Neural-network predictions for known or invented materials (not first-principles results)

[ML-DD-RSH-CAM] C6H4N4O3Zn in P21/c, P on O's site (remark: further charges may be stable): charge-state transition level (+/0) referenced to the VBM = 2.5 eV
[ML-DD-RSH-CAM] YCuS2 in #62, chromium atom occupying a copper lattice site (Cr(Cu)) (remark: further charges may be stable): charge-state transition level (+/0) referenced to the VBM = 1.6 eV
[ML-DD-RSH-CAM] LaGeSe3 in P21/c, Se on Ge's site (remark: further charges may be stable): charge-state transition level (+/0) referenced to the VBM = 0.8 eV
[ML-r²SCAN with HSE06 band edges] Sc2Te2Se in #194, tellurium-on-selenium antisite (Te(Se)) (remark: further charges may be stable): charge-state transition level (+/0) referenced to the VBM = 0.0 eV
[ML-HSE06 hybrid DFT] TmPtSb in F-43m, Te on Sb's site (remark: further charges may be stable; 4f levels left out): charge-state transition level (+/0) referenced to the VBM = 0.6 eV
[ML-r²SCAN+rVV10 with HSE06 band edges] ScInS3 in #36, magnesium atom occupying a scandium lattice site (Mg(Sc)) (remark: further charges may be stable): charge-state transition level (+/0) referenced to the VBM = 0.1 eV
[ML-r²SCAN with HSE06 band edges] NiAl3ON3 in #1, aluminum-on-nickel antisite (Al(Ni)) (remark: further charges may be stable): charge-state transition level (+/0) referenced to the VBM = 2.1 eV
[ML-HSE06 hybrid DFT] Zn5Se4Te in #160, promethium atom occupying a zinc lattice site (Pm(Zn)) (remark: further charges may be stable; 4f levels left out): charge-state transition level (+/0) referenced to the VBM = 1.6 eV
[ML-r²SCAN+rVV10 with HSE06 band edges] Na2Se in #225, bromine atom occupying a selenium lattice site (Br(Se)) (remark: further charges may be stable): charge-state transition level (+/0) referenced to the VBM = 3.0 eV
[ML-r²SCAN with HSE06 band edges] LaMg4In7Ge4N16 in P-1, In on Mg's site (remark: further charges may be stable): charge-state transition level (+/0) referenced to the VBM = 2.0 eV
[ML-HSE06 hybrid DFT] NbO(AsO4) in #85, fluorine atom occupying an oxygen lattice site (F(O)) (remark: further charges may be stable): charge-state transition level (+/0) referenced to the VBM = 3.9 eV
[ML-HSE06 hybrid DFT] SnS2 in #12, bromine atom occupying a sulfur lattice site (Br(S)) (remark: further charges may be stable): charge-state transition level (+/0) referenced to the VBM = 2.0 eV